The numbers that follow are not calculations or measurements: all are machine-learned estimates of what the specified method would give. Some random noise has been added.

In ML-DFT-r2SCAN, the relaxed adhesion energy (work per area to split the interface, minimized over which surface keeps the impurity) associated with the Rh(111)/baddeleyite-structured ZrO₂(1̄11) interface after the addition of a sheet density of 9.8e14 Cl atoms per cm² (remark: not checked against measurements) is 0.1 J/m2.
Evaluating the work of separation after relaxation for a film of Sn(100) on 4H-structured SiC(112̄0) with O at a coverage of 1.00 ML at the interface (remark: not checked against measurements) with ML-DFT-r2SCAN gives 2.3 J/m2.
Within ML-r²SCAN+rVV10, the work of separation (relaxed separated slabs minus the joined interface, per unit area, with the impurity on its preferred side) for the CuAu(101)/Ru-terminated RuSi(111) boundary decorated with 4.9 atoms of S per square nanometre (remark: this method has passed no lab check, and failed one on pairs that react) comes to 1.2 J/m2.
Based on ML-DFT-r2SCAN, the relaxed separation work (lower of the values for leaving the impurity on the film or on the substrate) for the interface between Sb(0001) and RuB₂(110) containing 1.1e15 S atoms per square centimetre (remark: not checked against measurements) is estimated at 0.06 J/m2.
Our ML-r²SCAN+rVV10 estimate of the work of adhesion (energy per area to part the interface into relaxed surfaces, leaving the impurity where the energy is lower) for a layer of Rh(111) on a substrate of Si-terminated La₂SiO₅(010) with H at a dose of 1.1e15 cm^-2 sandwiched between them (remark: this method failed a lab check: a work of adhesion's change between two substrates) is about 0.7 J/m2.
Within ML-DFT-r2SCAN, the relaxed adhesion energy (work per area to split the interface, minimized over which surface keeps the impurity) for the Cr(110)/N-terminated ε-TaN-structured TaN(112̄1) junction incorporating an amount of B equivalent to 1/2 ML (remark: not checked against measurements) comes to 3.1 J/m2.
Evaluating the relaxed interfacial work of separation for Pb(111)/V-terminated V₂AlC(0001) with S at a coverage of 1.22 ML between film and substrate (remark: not checked against measurements) with ML-DFT-r2SCAN gives about 0.39 J/m2.
In this work, the relaxed separation work (lower of the values for leaving the impurity on the film or on the substrate) for the Ru(0001)/B-terminated ZrB₂(0001) interface with 7.7 C atoms per square nanometre (remark: not checked against measurements) at the ML-DFT-r2SCAN level is 3.3 J/m2.
Within ML-DFT-r2SCAN, the relaxed separation work for the interface between Cu(111) and HfSiO₄(100) containing S at a coverage of 2/3 ML (remark: not checked against measurements) comes to 0.06 J/m2.
Entry for a film of Cd(0001) on polar orthorhombic hafnia-structured HfO₂(110) with 5.5 atoms/nm² of C at the interface (remark: this method failed a lab check: a work of adhesion's change between two substrates): ML-r²SCAN+rVV10 work of separation = 1.21 J/m2.
Method: ML-DFT-r2SCAN; property: separation energy per unit area (after relaxation, impurity kept on the side that minimizes the energy); structure: the W(110)/baddeleyite-structured HfO₂(001) interface after the addition of 0.59 ML of N (remark: not checked against measurements); value: about 1.3 J/m2.
Note that the ML-r²SCAN+rVV10 impurity-modified work of separation for the Ag(001)/corundum-structured Al₂O₃(0001) stack with an amount of S equivalent to 0.50 ML between the layers (remark: this method failed a lab check: a work of adhesion's change between two substrates) is 0.77 J/m2.
